These calculated values have been blurred a little, so none is exact

formula, space group, case, functional, remark, binding energy (positive if they attract) (C_N(-1) + P_Si(-3) → C_N–P_Si(-4)) [eV]
beta-Si3N4, P63/m, single P atom replacing Si in the first coordination shell of C on the N sublattice, approximate HSE06, some electrons of C_N–P_Si(-4) may be the host's own; C_N–P_Si(-4) may not be converged; some electrons of P_Si(-3) may be the host's own, -1.12